Estimates for ideal, clean interfaces

ML-r²SCAN+rVV10 predicts that the Zn(0001)–N-ended δ-MoN-type MoN(11−20) interface (remark: this method has passed no lab check, and failed one on pairs that react) has a W_sep of 0.8 J m⁻².
ML-r²SCAN+rVV10 predicts that VB(010) [Cmcm] on an YPo(100) [Fm-3m] substrate has a W_sep of 1.97 J m⁻².
ML-r²SCAN+rVV10 gives Nb2B3(010) [Cmcm] on a NbAs(001) [I4_1md] substrate a W_sep of 4.01 J m⁻².
ML-r²SCAN+rVV10 gives TiSi(001) [Pnma] on an YbIn(100) [Pm-3m] substrate a W_sep of 2.22 J m⁻².
ML-r²SCAN+rVV10 predicts that I-42d ZnSnAs2(100) on I-42d ZnSnP2(100) has a W_sep of 1.71 J m⁻².
ML-r²SCAN+rVV10 predicts that Pt(111) [Fm-3m] on a P2O5(100) [Pnma] substrate (remark: this method failed a lab check: work of separation) has a W_sep of 0.31 J m⁻².
ML-r²SCAN+rVV10 predicts that ZrC(100) [Fm-3m] on a Na2O(111) [Fm-3m] substrate (remark: this method failed a lab check: work of separation) has a W_sep of 0.61 J m⁻².
ML-r²SCAN+rVV10 predicts that ScSb(100) [Fm-3m] on an YbPd(111) [Pm-3m] substrate has a W_sep of 1.96 J m⁻².
ML-r²SCAN+rVV10 predicts that SrF2(111) [Fm-3m] on a NaYS2(0001) [R-3m] substrate has a W_sep of 0.42 J m⁻².
ML-r²SCAN+rVV10 gives C2/m TaTe2(20-1) on R-3m KHoS2(10-14) (remark: this method failed a lab check: work of separation) a W_sep of 0.36 J m⁻².
ML-r²SCAN+rVV10 predicts that InN(11-20) [P6_3mc] on a Mg2NF(001) [I4_1/amd] substrate has a W_sep of 1.86 J m⁻².
ML-r²SCAN+rVV10 predicts that Bi2GeO5(100) [Cmc2_1] on a BN(110) [F-43m] substrate has a W_sep of 1.81 J m⁻².
ML-r²SCAN+rVV10 predicts that HoTe(100) [Fm-3m] on a SrZrO3(101) [Pnma] substrate (remark: this method failed a lab check: work of separation) has a W_sep of 1.4 J m⁻².
ML-r²SCAN+rVV10 predicts that PtSn(10-11) [P6_3/mmc] on a Pr2O2Te(101) [I4/mmm] substrate (remark: this method failed a lab check: work of separation) has a W_sep of 1.57 J m⁻².
ML-r²SCAN+rVV10 predicts that Cmcm ZrGe2(010) on F-43m BeS(100) (remark: this method failed a lab check: work of separation) has a W_sep of 1.35 J m⁻².
ML-r²SCAN+rVV10 gives Sc5Ge3(10-10) [P6_3/mcm] on a Sn(100) [I4_1/amd] substrate a W_sep of 2.09 J m⁻².
ML-r²SCAN+rVV10 gives ZrB12(111) [Fm-3m] on a BeO(0001)A [P6_3mc] substrate (remark: this method failed a lab check: work of separation) a W_sep of 3.16 J m⁻².
ML-r²SCAN+rVV10 gives ZnO(0001)A [P6_3mc] on a MgPSe3(0001) [R-3] substrate a W_sep of 1.08 J m⁻².
ML-r²SCAN+rVV10 gives Pm-3m YZn(110) on Fm-3m Rb2Se(111) (remark: this method failed a lab check: work of separation) a W_sep of 0.66 J m⁻².
ML-r²SCAN+rVV10 predicts that Ibam Ba2ZnAs2(010) on R-3m KLaTe2(10-14) has a W_sep of 0.71 J m⁻².
ML-r²SCAN+rVV10 predicts that Pt(111) on Si2N2O(010) (sinoite structure) (remark: this method failed its lab check) has a W_sep of 2.22 J m⁻².
ML-r²SCAN+rVV10 predicts that Mo2GaC(0001) [P6_3/mmc] on a SiO2(001) [I-42d] substrate (remark: this method failed a lab check: work of separation) has a W_sep of 2.55 J m⁻².
ML-r²SCAN+rVV10 gives P-3m1 Ag2F(10-10) on Pnma PdSi(011) a W_sep of 2.06 J m⁻².
ML-r²SCAN+rVV10 predicts that CoGa3(100) [P4_2/mnm] on a Sm(0001) [P6_3/mmc] substrate has a W_sep of 2.9 J m⁻².